Read every value below as a machine-learned estimate of what the stated method would give, not as a calculation or measurement. Some random noise has been added.

ML-r2SCAN | the S-on-Si substitution at an interface site in the amorphous Ta0.7La0.3O2.2/Si(001) stack (remark: an idealized interface; a learned potential made the glass) | segregation energy | -1.3 eV
With the ML-r2SCAN functional, the minimum segregation energy (interface minus semiconductor interior, at the most favourable site) for the Bi-on-Si substitution placed at the Ta2Co-on-Si(111) interface (remark: an idealized interface) works out to about -1.3 eV.
With the ML-r2SCAN functional, the interfacial segregation energy (energy at the preferred interface site, taking the semiconductor interior as zero) for an interstitial B atom placed at the CoSi-on-Si(111) interface (remark: an idealized interface) works out to about -3.55 eV.
For the best-site segregation energy for interstitial Cu at the boundary between Si(110) and a film of LaSn3 (remark: an idealized interface), the ML-r2SCAN value is -1.97 eV.
ML-r2SCAN | the Zn_i defect in the interfacial region of Ni3Ge/Si(111) (remark: an idealized interface) | energy of segregation (dopant at the optimal interface site minus dopant in the semiconductor) | -1.72 eV
Method: ML-r2SCAN; property: interface segregation energy (lowest-energy interface site minus semiconductor bulk site); structure: Ge occupying one Si site sitting between the Co (hcp) film and the Si(001) surface (remark: an idealized interface); value: 0.1 eV.
In ML-r2SCAN, the dopant segregation energy (positive if the dopant prefers the semiconductor interior to every interface site) associated with one Zn atom in an interstitial position in the interfacial region of amorphous TiZrO4/Ge(001) (remark: an idealized interface; a learned potential made the glass) is -2.2 eV.
For interstitial Li at the buried interface of NbGe2-covered Si(111) (remark: an idealized interface), the ML-r2SCAN interface segregation energy (referenced to the dopant inside the semiconductor, negative if the best interface site attracts it) is about -0.7 eV.
ML-r2SCAN predicts the segregation energy (best interface site versus semiconductor bulk, negative values favour pile-up) for interstitial O where NbB2 (AlB2 type) meets Si(110) (remark: an idealized interface) to be -0.7 eV.
For the Te_Ge substitutional defect at the Sc3Si5/Ge(001) interface (remark: an idealized interface), ML-r2SCAN gives the segregation energy per dopant atom as about -2.0 eV.
Note on an interface between Ti (hcp) and Si(001) containing Pd at an interstitial site (remark: an idealized interface): interfacial segregation energy with ML-r2SCAN is -2.13 eV.
For a single Zn atom replacing Ge sitting between the Ta film and the Ge(001) surface (remark: an idealized interface), ML-r2SCAN gives the interface segregation energy (lowest-energy interface site minus semiconductor bulk site) as about -1.11 eV.
Property: segregation energy (energy change on moving the dopant from inside the semiconductor to its most stable interface site); system: the Na_i defect at the interface of Si(001) with an overlayer of Ca5Ge3 (remark: an idealized interface); ML-r2SCAN value: -1.3 eV.
Property: interface segregation energy; system: substitutional B on the Si site where Mo meets Si(110) (remark: an idealized interface); ML-r2SCAN value: -0.7 eV.
